Estimates for ideal, clean interfaces

ML-estimated r2SCAN+rVV10 gives a Ti2O(10-10)/W2B(101) junction a W_sep of 5.49 J/m2.

ML-estimated r2SCAN+rVV10 gives Tl(0001)/Si3N4(0001) (β-silicon nitride structure) (remark: this method failed its lab check) a W_sep of 0.75 J/m2.

ML-estimated r2SCAN+rVV10 predicts that a Pt2Te3(0001)/tetragonal HfO2(100) junction (remark: this method failed a lab check: work of separation) has a W_sep of 0.55 J/m2.

ML-estimated r2SCAN+rVV10 predicts that a CsHgF3(110)/AlInP2(112) [zincblende (110)] junction has a W_sep of 1.71 J/m2.

ML-estimated r2SCAN+rVV10 predicts that a HoTl(110)/AlB2-type YSi2(10-11) junction has a W_sep of 1.8 J/m2.

ML-estimated r2SCAN+rVV10 gives a Ba2PbO4(001)/LiBr(100) junction a W_sep of 0.46 J/m2.

ML-estimated r2SCAN+rVV10 predicts that Sc(0001)/WSi2(101) (molybdenum disilicide type) (remark: this method has passed no lab check, and failed one on pairs that react) has a W_sep of 3.93 J/m2.

ML-estimated r2SCAN+rVV10 gives an YSi(111)/cubic GeTe(100) junction (remark: this method failed a lab check: work of separation) a W_sep of 1.37 J/m2.

ML-estimated r2SCAN+rVV10 gives an AcH2(111)/PtSn(10-10) junction a W_sep of 1.45 J/m2.

ML-estimated r2SCAN+rVV10 predicts that a ZrS(001)/BaSb2O6(10-11) junction (remark: this method failed a lab check: work of separation) has a W_sep of 1.55 J/m2.

ML-estimated r2SCAN+rVV10 gives a NdB6(111)/NiTe2(0001) junction a W_sep of 0.73 J/m2.

ML-estimated r2SCAN+rVV10 predicts that Pm-3m Na3OCl(110) on R-3c LaAlO3(11-20) has a W_sep of 0.97 J/m2.

ML-estimated r2SCAN+rVV10 gives a Nb(100)/BaAl2Te4(100) junction (remark: this method failed a lab check: work of separation) a W_sep of 1.91 J/m2.

ML-estimated r2SCAN+rVV10 gives I4/mcm Mo5Ge3(101) on Pm-3m ScAl3(111) a W_sep of 3.12 J/m2.

ML-estimated r2SCAN+rVV10 predicts that a TiSe2(0001)/GeF2(100) junction (remark: this method failed a lab check: work of separation) has a W_sep of 0.18 J/m2.

ML-estimated r2SCAN+rVV10 predicts that Pm-3m YZn(110) on Im-3m Cr(100) has a W_sep of 2.56 J/m2.